Estimates, from a fitted model

# ML-estimated shear modulus [GPa]; ML-estimated volume per atom [Å³]; ML-estimated fusion temperature [K]
Zn2TiH2O5 is 30.1 10.94 1163
Sr2Si4CrB is 54 18.79 1468
CeInNTi3 is 61 17.64 1779